Surrogate-model predictions

molybdenite (MoS2) (P63/mmc, no. 194), B-for-Mo substitution adjacent to a Ti-for-Mo substitution / surrogate HSE06 hybrid DFT (remark: shallow levels aren't counted) / (0/-) acceptor level above the valence band: 0.16 eV
anatase TiO2 (I41/amd, no. 141), Mo-for-Ti substitution adjacent to an Y-for-Ti substitution / ML-predicted HSE06 hybrid DFT (remark: shallow levels aren't counted) / (0/-) acceptor level above the valence band: 3.44 eV
InGaZnO4 (P2/m, no. 10), Ti-for-Zn substitution adjacent to H at an interstitial site, ordered alloy / estimated HSE06 hybrid DFT (remark: shallow levels aren't counted) / (3+/+) transition level above the valence band: 2.96 eV
tetragonal SrTiO3 (I4/mcm, no. 140), Mg-for-Ti substitution adjacent to a Si-for-Sr substitution / estimated HSE06 hybrid DFT (remark: shallow levels aren't counted) / (0/2-) transition level above the valence band: 3.11 eV
monoclinic Ga2O3, La-for-Ga substitution adjacent to a Li-for-Ga substitution / estimated HSE06 hybrid DFT (remark: shallow levels aren't counted) / (+/0) donor level above the valence band: 1.17 eV
m-ZrO2, Mg-for-Zr substitution adjacent to a Nb-for-Zr substitution / surrogate HSE06 hybrid DFT (remark: shallow levels aren't counted) / (2+/+) double donor level above the valence band: 0.51 eV
alpha-quartz SiO2 (P3221, no. 154), Ca-for-Si substitution adjacent to a Ge-for-Si substitution / surrogate HSE06 hybrid DFT (remark: shallow levels aren't counted) / (-/2-) double acceptor level above the valence band: 3.2 eV
C-type Y2O3, Ni at an interstitial site adjacent to an O interstitial / estimated HSE06 hybrid DFT (remark: shallow levels aren't counted) / (-/2-) double acceptor level above the valence band: 3.76 eV
hexagonal La2O3, B-for-La substitution adjacent to vanadium at an interstitial site / surrogate HSE06 hybrid DFT (remark: shallow levels aren't counted) / (3+/2+) triple donor level above the valence band: 2.98 eV
GaN, Na-for-Ga substitution adjacent to Cu at an interstitial site / ML-estimated HSE06 hybrid DFT (remark: shallow levels aren't counted) / (0/-) acceptor level above the valence band: 1.63 eV
Si, substitutional P impurity adjacent to Fe at an interstitial site / estimated HSE06 hybrid DFT (remark: shallow levels aren't counted) / (+/0) donor level above the valence band: 1.12 eV
zincblende Si0.5Ge0.5, Br-for-Si substitution adjacent to a Ca-for-Ge substitution, ordered alloy / ML-predicted HSE06 hybrid DFT (remark: shallow levels aren't counted) / (+/-) transition level above the valence band: 0.75 eV
AlN, As-for-N substitution adjacent to a Fe-for-Al substitution / ML-HSE06 hybrid DFT (remark: shallow levels aren't counted) / (3+/2+) triple donor level above the valence band: 0.41 eV
rutile GeO2 (P42/mnm), B on Ge's site next to Se on O's site / ML-estimated HSE06 hybrid DFT (remark: shallow levels aren't counted) / (5+/3+) transition level above the valence band: 0.2 eV
monoclinic HfO2 (P21/c), Mo on Hf's site next to Ti on Hf's site / ML-HSE06 hybrid DFT (remark: shallow levels aren't counted) / (2-/3-) triple acceptor level above the valence band: 5.52 eV
zinc-blende CdTe (F-43m), Cl on Te's site next to F on Te's site / ML-estimated HSE06 hybrid DFT (remark: shallow levels aren't counted) / (2+/0) transition level above the valence band: 1.21 eV
4H-SiC, Sn-for-C substitution adjacent to Cr at an interstitial site / ML-estimated HSE06 hybrid DFT (remark: shallow levels aren't counted) / (0/-) acceptor level above the valence band: 3.06 eV
bixbyite In2O3 (Ia-3, no. 206), Nb-for-In substitution adjacent to Cr at an interstitial site / ML-HSE06 hybrid DFT (remark: shallow levels aren't counted) / (3+/2+) triple donor level above the valence band: 1.6 eV
GaAs, S-for-As substitution adjacent to K at an interstitial site / surrogate HSE06 hybrid DFT (remark: shallow levels aren't counted) / (2+/0) transition level above the valence band: 1.14 eV
alpha-Al2O3 (R-3c, no. 167), Li-for-Al substitution adjacent to a Sn-for-Al substitution / ML-HSE06 hybrid DFT (remark: shallow levels aren't counted) / (0/-) acceptor level above the valence band: 1.07 eV
HfZrO4 (Pc), As on O's site next to Y on Zr's site, an ordered alloy / estimated HSE06 hybrid DFT (remark: shallow levels aren't counted) / (6+/4+) transition level above the valence band: 1.22 eV
h-BN (P63/mmc), Ge on B's site next to Sr on B's site / ML-estimated HSE06 hybrid DFT (remark: shallow levels aren't counted) / (+/0) donor level above the valence band: 1.54 eV
cubic Sc2O3, Ba-for-Sc substitution adjacent to Cl at an interstitial site / surrogate HSE06 hybrid DFT (remark: shallow levels aren't counted) / (-/2-) double acceptor level above the valence band: 4.15 eV
wurtzite BeO (P63mc), As on Be's site next to interstitial Cu / ML-HSE06 hybrid DFT (remark: shallow levels aren't counted) / (0/-) acceptor level above the valence band: 7.36 eV
sinoite (Si2N2O), Cd-for-Si substitution adjacent to a Cl-for-O substitution / estimated HSE06 hybrid DFT (remark: shallow levels aren't counted) / (+/0) donor level above the valence band: 0.67 eV
α-CaF2, Sn-for-Ca substitution adjacent to Cr at an interstitial site / estimated HSE06 hybrid DFT (remark: shallow levels aren't counted) / (-/2-) double acceptor level above the valence band: 8.25 eV
wurtzite ZnO (P63mc), Cd on Zn's site next to a vacancy of Zn / ML-estimated HSE06 hybrid DFT (remark: shallow levels aren't counted) / (-/2-) double acceptor level above the valence band: 1.41 eV
hafnon (HfSiO4), Mg-for-Si substitution adjacent to a Zr-for-Si substitution / ML-predicted HSE06 hybrid DFT (remark: shallow levels aren't counted) / (2+/+) double donor level above the valence band: 0.15 eV
α-SnO, S-for-O substitution adjacent to Fe at an interstitial site / surrogate HSE06 hybrid DFT (remark: shallow levels aren't counted) / (2+/+) double donor level above the valence band: 0.51 eV
GaP, La-for-Ga substitution adjacent to N at an interstitial site / ML-HSE06 hybrid DFT (remark: shallow levels aren't counted) / (+/0) donor level above the valence band: 0.53 eV
MgO, Mg vacancy adjacent to an O vacancy / estimated HSE06 hybrid DFT (remark: shallow levels aren't counted) / (0/-) acceptor level above the valence band: 3.79 eV
CuAu-I ordered In0.5Ga0.5As (P-4m2, no. 115), Nb-for-Ga substitution adjacent to Cr at an interstitial site, ordered alloy / ML-HSE06 hybrid DFT (remark: shallow levels aren't counted) / (2+/+) double donor level above the valence band: 0.1 eV